Formula  Space group  Method  ωp [eV]
Sr₃Th₆Sn₂Bi₃Sb₄  P31m  ML-r2SCAN+rVV10  1.80